Machine-learning estimates, not calculations

Within ML-estimated HSE06, P on Si's site next to interstitial C in Si-I is found to have a Fermi-level-dependent binding energy at mid-gap of 0.42 eV.